Machine-learning estimates, not calculations

When La substituting Mg and migrating via a Mg vacancy [-1] in rock-salt MgO is calculated with ML-predicted HSE06, the diffusion barrier is 2.91 eV.

We ran estimated r2SCAN on Cu_int in charge state -1 in SiGe (ordered zinc-blende) and found that its migration barrier is 0.81 eV.

We ran surrogate HSE06 on the Fe_i-Hf_i pair in HfZrO4 (Pc) (an ordered alloy) and found that its energy gain upon Fe_i(0) + Hf_i(+2) → Fe_i–Hf_i(+2) is 0.61 eV.

We ran estimated HSE06 on the nearest-neighbour pair of Ca occupying one Hf site and the Ca_Hf substitutional defect in monoclinic HfO2 (P21/c) (remark: shallow levels aren't counted) and found that its -1/-2 level relative to the VBM is 1.1 eV.

When substitutional Si on the B sublattice beside an Al atom occupying a B site in zinc-blende BAs is calculated with ML-estimated HSE06, the complex binding energy, Al_B(0) + Si_B(+1) → Al_B–Si_B(+1) is -0.04 eV.

When migration of interstitial tin in AlAs (F-43m) (zinc-blende, charge +2) is calculated with surrogate r2SCAN, the migration barrier is 1.41 eV.

When the F_N-Cu_i pair in bulk hexagonal BN is calculated with estimated HSE06, the binding energy associated with F_N(0) + Cu_i(-1) → F_N–Cu_i(-1) is 3.16 eV.

When the F interstitial and B substituting for In side by side in bixbyite In2O3 (Ia-3) is calculated with ML-HSE06, the binding energy (positive if they attract) (B_In(0) + F_i(0) → B_In–F_i(0)) is 0.83 eV.

We ran ML-estimated r2SCAN on the +1 state of Ga on interstitial sites in fluorite CaF2 and found that its migration barrier is 1.11 eV.

We ran ML-HSE06 on the Pd_Si-Na_i complex in c-Si (remark: shallow levels aren't counted) and found that its transition level above valence band (+1/0) is 0.52 eV.

When Cd on Ga's site next to interstitial Ga in monoclinic Ga2O3 is calculated with ML-HSE06, the complex binding energy, Cd_Ga(-1) + Ga_i(+3) → Cd_Ga–Ga_i(+2) is 1.81 eV.

We ran ML-predicted HSE06 on a Cu atom occupying a Ge site next to a Se atom occupying a Ge site in germanium and found that its binding energy (Fermi level at the conduction band's bottom) is 2.12 eV.